Estimates, from a fitted model

# ML-estimated lattice thermal conductivity [W/m·K]; ML-estimated Debye temperature [K]; ML-estimated volume per atom [Å³ per atom]; ML-estimated thermal conductivity k [W/mK]
InPS3 [Cmcm] 1.60 215 22.4 1.47
monoclinic Cu0.05SiAg2.95Sb7 [P2_1/m, #11] 0.72 188 26.1 2.26
CoGaTe2 3.80 204 24.0 4.19
AlCoTi 12.4 499 14.03 11.9
AuCeGa 2.94 204 22.3 5.4
P2Sr2Zn 2.38 314 25.5 2.09
Ce0.91Fe3.6Os0.4Sb11.97 1.45 295 22.4 1.74
cubic CoSi0.96Ge0.04 [P2_13, #198] 8.5 616 11.07 6.7
AuDyPd 2.73 214 19.51 34.8
Zr2Ni2Ge 8.4 400 15.82 15.1
Al2As12Ge3Sr6Zn3 1.41 279 24.2 1.44
GeLi2Te4Zn 2.15 188 28.7 2.25
BiO6RuSn 4.12 364 13.05 4.00
BaKLiS2 1.61 274 26.1 1.49
CaMg1.3Zn0.7Sb2 2.25 272 27.2 2.65
Ni3As2 2.98 324 13.18 15.1
Cu2Ga0.09Ge0.91Se3 2.06 240 21.7 1.57
NbNi2Sb2Zr 3.83 309 18.64 4.80
trigonal Bi2Ca2Eu [P-3m1, #164] 2.17 183 35.1 2.40
FeNd3S6Sb2Se 0.98 256 23.0 0.76
GePdTe3 1.93 175 27.9 1.79
Ti0.9Zr0.1SeS 1.49 267 20.8 2.93
In2Na2P3 1.98 267 23.7 2.38
CuSb3Zr5 4.84 327 20.8 11.0
TmCuHg2 2.13 180 19.93 28.1
Ta0.13Fe1.87P 4.81 487 11.48 2.90
CuIn0.1Al0.9Se2 3.38 269 21.8 2.42
MgTeV2 10.0 313 17.55 6.4
RbS3SbZn 0.95 192 26.9 0.83
Cu3Eu2HgSb4 1.20 194 23.6 7.4
BaSb4SnZn3 1.13 218 28.2 1.18
CoTe1.7Se0.3 4.27 269 20.9 9.3